ML estimates for real and hypothetical materials (not simulated directly)

Crystal; Theory; Remark; Interfacial work of separation [J m⁻²]
Ge2As2Te5(0001)/TiGe2(111) stack; ML-r²SCAN+rVV10; this method failed a lab check; 0.54
P2/c YTaO4(001) on Fm-3m Cu(111); ML-r²SCAN+rVV10; this method failed a lab check; 1.16
K2PtS2(011)/Ba3P4(010) stack; ML-r²SCAN+rVV10; this method failed a lab check; 0.51
CoGa(110)/NaYS2(0001) stack; ML-r²SCAN+rVV10; this method failed a lab check; 0.39
P63/mmc La(0001) on Pnma BaBr2(001); ML-r²SCAN+rVV10; this method failed a lab check; 0.60
PrN(100)/SiGe2Sb4(110) [Pn-3m] stack; ML-r²SCAN+rVV10; this method failed a lab check; 0.93
TiB2(10-12)/P(010) stack; ML-r²SCAN+rVV10; this method failed a lab check; 2.55
Pt(111)/Cu2GeTe3(010) stack; ML-r²SCAN+rVV10; this method failed a lab check; 1.87